ML estimates for real and hypothetical materials:

With ML-r2SCAN meta-GGA, we obtain for TiRh$_{3}$Si$_{4}$ (Cmce) a ΔE$_{f}$ of -0.77 eV/atom.